Properties predicted by machine learning for real and hypothetical materials (not first-principles results):

According to ML-r²SCAN, Ti13In3 in Amm2 has a lowest-energy plasmon of 16 eV.

According to ML-r²SCAN, Li$_{2}$Ti$_{4}$C$_{5}$ in P$\bar{3}$m1, no. 164 has a DFT+SOC formation energy of -0.6 eV/atom.

At the ML-r²SCAN level, BaLi7Ga14Sn7Ir14Au3 in P63/mmc shows a −Re(ε)/Im(ε) at a wavelength of 633 nm of 0.1.

At the ML-r²SCAN level, sodium tetrafluoroaurate in I4/mcm, no. 140 (at 300 kelvin) shows a percentage contribution of four-phonon processes to the scattering of heat-carrying phonons of 17.

According to ML-r2SCAN+SOC, C$_{11}$H$_{21}$ClO$_{4}$ in P2$_{1}$, no. 4 has a SOC-induced conduction-band spin splitting of 0 meV.

At the ML-r²SCAN level, InGa$_{3}$O$_{6}$ in Pna2$_{1}$, no. 33 shows an estimated smallest valence-to-conduction band separation at the same k-point of 2.7 eV.

At the ML-r2SCAN+rVV10 level, C$_{2}$H$_{8}$Cl$_{3}$CuSe in P$\bar{3}$, no. 147 shows a compressional wave velocity of 3.0 km s⁻¹.

At the ML-r²SCAN level, ScTi$_{2}$Pt$_{9}$ in P4/mmm, no. 123 shows a ρ$_{calc}$ of 17 g cm⁻³.

At the ML-r²SCAN level, V$_{Zn}^{0}$ in PdZn$_{2}$ in Pa$\bar{3}$, no. 205 (under zinc-rich conditions) shows an unrelaxed defect formation energy of 1.3 eV.

At the ML-r2SCAN+U level, ZnFe(MoO4)2 in I-4m2 shows an electron m* (∥ c) of 2.6 m0.

According to ML-r2SCAN+rVV10, Sb$_{2}$Te in P$\bar{3}$m1, no. 164 has a compressional wave velocity of 3.2 km s⁻¹.

According to ML-r²SCAN, La2Rh3Pd3 in Pmmm has an ε$_{2}$ at 0.5 eV excluding the intraband (Drude) term of 26.

At the ML-r²SCAN level, Co$_{4}$IrGa in C2/c, no. 15 shows an E$_{coh}$ with spin-orbit coupling of 4.6 eV/atom.

At the ML-r²SCAN level, TaNi$_{6}$Ag in P4/mmm, no. 123 shows an ε$_{2}$ at 5 eV excluding the intraband (Drude) term of 7.4.

At the ML-r²SCAN level, lithium tetrafluoroaurate in P2/m, no. 10 (at 300 kelvin) shows a c-axis phonon thermal conductivity k$_{ph}$ of 2.2 W/mK.

According to ML-r2SCAN+rVV10, Ga$_{3}$Ge$_{2}$Sb$_{2}$ in R3, no. 146 has a minimum unscreened plasma frequency of 2.7 eV.